Approximate values: calculated results with some random noise added.

Modelling Er2Pt on β-Ga2O3(100) (remark: this method failed its lab check; 4f levels left out) with approximate r2SCAN with HSE06 band edges, one finds that the electron injection barrier is -0.05 eV.
Going by approximate r2SCAN (VASP, on a learned potential's structure, coarse mesh), the average segregation energy per defect for a Σ11(113) grain boundary in Mo with C in hole 2 should be about -2.16 eV.
Using approximate HSE, we find that the pairing energy for neutral pair from neutral constituents (positive = bound) for an antimony-on-silicon substitution paired with an antimony-on-silicon substitution in zincblende GeSi (alloy with ordered site occupancy) is about 0.1 eV.
Note on interstitial chlorine (Cl_i) diffusion in rhombohedral aluminium oxide (R-3c, corundum, 1+ charge state): migration energy (Em) for three-dimensional transport with approximate HSE is 2.35 eV.
We consider a fluorine-on-oxygen substitution paired with an antimony-on-tin substitution in rutile stannic oxide (P4_2/mnm), for which the approximate HSE pairing energy for neutral pair from neutral constituents (positive = bound) is about -1.1 eV.
The approximate HSE prediction for the migration energy (Em) for three-dimensional transport of diffusion of nitrogen-site arsenic via nitrogen vacancies in hexagonal gallium(III) nitride (P6_3mc, wurtzite, 1+ charge state) is 4.62 eV.
[approximate HSE] The (-/0) level relative to the valence band maximum for B on Si's site next to Cl on C's site in 4H-SiC (P63mc) is about 2.67 eV.
What does approximate r²SCAN give for the (3-/2-) level relative to the valence band maximum of an oxygen-on-selenium substitution paired with a tungsten vacancy in 2H-tungsten diselenide (P6_3/mmc)? 1.2 eV.
The value we adopt for the approximate r2SCAN+rVV10 with HSE06 band edges VBO (PtSTe relative to WSeS) of a tungsten sulfoselenide/PtSTe heterobilayer (remark: this method failed a lab check: barrier for holes) is 0.91 eV.
For a system consisting of a film of rhombohedral RbErS2(10-14) on tetragonal scandium phosphate (110) (remark: 4f levels left out), the approximate r2SCAN+rVV10 with HSE06 band edges CBO (RbErS2 relative to ScPO4) is about -0.07 eV.
The approximate r²SCAN value of the migration energy (Em) for three-dimensional transport for Ge migration by the vacancy mechanism in Ru (P63/mmc, hcp, on Ru's site, paired with a vacancy of Ru) is about 2.10 eV.
Applied to a MoSi2N4/ZrSeS heterobilayer (remark: this method failed a lab check: barrier for holes), approximate r2SCAN+rVV10 with HSE06 band edges gives the VBO (ZrSeS relative to MoSi2N4) as -0.40 eV.
